Estimates for ideal, clean interfaces

We ran ML-r2SCAN+rVV10 on a TaN(10-10) (P-6m2)/1T'-MoTe2(001) stack and found that its work of separation W_sep is 0.46 J/m2. We ran ML-r2SCAN+rVV10 on a Ru(0001)/Mo3Ga(111) stack and found that its work of separation W_sep is 4.81 J/m2. We ran ML-r2SCAN+rVV10 on Mg(0001) on NiGe(011) (MnP structure) (remark: this method has passed no lab check, and failed one on pairs that react) and found that its work of separation W_sep is 1.92 J/m2. We ran ML-r2SCAN+rVV10 on a Pt(111)/Pr2O2Se(01-11) stack (remark: this method failed a lab check: work of separation) and found that its work of separation W_sep is 1.74 J/m2. We ran ML-r2SCAN+rVV10 on a BaPd(010)/RbTmS2(10-14) stack (remark: this method failed a lab check: work of separation) and found that its work of separation W_sep is 0.79 J/m2. When a TaC(100)/In(110) stack is calculated with ML-r2SCAN+rVV10, the work of separation W_sep is 1.11 J/m2. When a Ru5Si3(100)/Pa(101) stack is calculated with ML-r2SCAN+rVV10, the work of separation W_sep is 5.98 J/m2. When a hexagonal Co(0001)/ZnSe2(110) stack is calculated with ML-r2SCAN+rVV10 (remark: this method failed a lab check: work of separation), the work of separation W_sep is 2.11 J/m2. We ran ML-r2SCAN+rVV10 on an Au(100)/ThIr5(0001) stack and found that its work of separation W_sep is 3.39 J/m2. We ran ML-r2SCAN+rVV10 on a NbRh3(100)/Cu2ZnSiTe4(001) stack (remark: this method failed a lab check: work of separation) and found that its work of separation W_sep is 2.24 J/m2. When a Ta2C(0001)/CoSi(111) stack is calculated with ML-r2SCAN+rVV10, the work of separation W_sep is 5.32 J/m2. When a MgB2(0001)/ZrMo2(111) stack is calculated with ML-r2SCAN+rVV10, the work of separation W_sep is 7.34 J/m2. We ran ML-r2SCAN+rVV10 on a Tl(10-10)/CaF2(111) stack (remark: this method failed a lab check: work of separation) and found that its work of separation W_sep is 0.29 J/m2. We ran ML-r2SCAN+rVV10 on the CuPd(110)–SrO(110) interface (remark: this method failed a lab check: a work of adhesion's change between two substrates) and found that its work of separation W_sep is 1.51 J/m2. We ran ML-r2SCAN+rVV10 on a LaZn5(0001)/TiW(111) [bcc (111)] stack and found that its work of separation W_sep is 3.49 J/m2. We ran ML-r2SCAN+rVV10 on a TbZn(100)/ScNbO4(010) stack (remark: this method failed a lab check: work of separation) and found that its work of separation W_sep is 2.34 J/m2. We ran ML-r2SCAN+rVV10 on Pm-3m LaMg(110) on Pm-3m ZrRu(100) and found that its work of separation W_sep is 3.99 J/m2. When a Hf2Ge(112)/Ba3Nb2O8(0001) stack is calculated with ML-r2SCAN+rVV10 (remark: this method failed a lab check: work of separation), the work of separation W_sep is 1.05 J/m2. We ran ML-r2SCAN+rVV10 on a hexagonal NbN(10-10)/ZrRh3(100) stack and found that its work of separation W_sep is 3.39 J/m2. When a Sm2O2S(0001)/cubic ZnS(111)B stack is calculated with ML-r2SCAN+rVV10, the work of separation W_sep is 0.58 J/m2. We ran ML-r2SCAN+rVV10 on an In(110)/V8N(100) stack and found that its work of separation W_sep is 2.95 J/m2. We ran ML-r2SCAN+rVV10 on Fm-3m Cu(111) on Pbcn V2C(010) and found that its work of separation W_sep is 3.64 J/m2. We ran ML-r2SCAN+rVV10 on Fm-3m DyH2(111) on Fm-3m ErSb(100) and found that its work of separation W_sep is 1.34 J/m2. When I-4 Ni3P(100) on P21/c XeF3(11-1) is calculated with ML-r2SCAN+rVV10 (remark: this method failed a lab check: work of separation), the work of separation W_sep is 3.08 J/m2. When P3121 Se(10-10) on P-3m1 SrMg2Bi2(0001) is calculated with ML-r2SCAN+rVV10, the work of separation W_sep is 0.62 J/m2. When a Ti2O3(0001)/In(101) stack is calculated with ML-r2SCAN+rVV10, the work of separation W_sep is 1.51 J/m2. When an Y5Ge3(0001)/cubic GeTe(111) stack is calculated with ML-r2SCAN+rVV10 (remark: this method failed a lab check: work of separation), the work of separation W_sep is 2.3 J/m2. We ran ML-r2SCAN+rVV10 on a LaSe(100)/Ti8C5(01-12) stack and found that its work of separation W_sep is 1.43 J/m2. We ran ML-r2SCAN+rVV10 on a LaNi2(110)/Cr2AlC(10-10) stack and found that its work of separation W_sep is 2.79 J/m2. We ran ML-r2SCAN+rVV10 on Pm-3m VIr3(110) on Fm-3m CaF2(110) (remark: this method failed a lab check: work of separation) and found that its work of separation W_sep is 1.33 J/m2. When P63/mmc Zr2N2S(0001) on Pn-3m SiC2N4(111) is calculated with ML-r2SCAN+rVV10, the work of separation W_sep is 1.4 J/m2. When an AlTaO4(001)/SrZnF4(101) stack is calculated with ML-r2SCAN+rVV10, the work of separation W_sep is 1.21 J/m2.